Estimated by a model fitted to DFT

formula; functional; remark; work of separation [J m-2]
Fd-3m LaNi2(100) on P-4m2 AlGaAs2(001) [zincblende (100)]; estimated r²SCAN+rVV10; this method failed a lab check: work of separation; 2.42
Pm-3m VIr3(110) on Pm-3m CoAl(110); estimated r²SCAN+rVV10; -; 5.11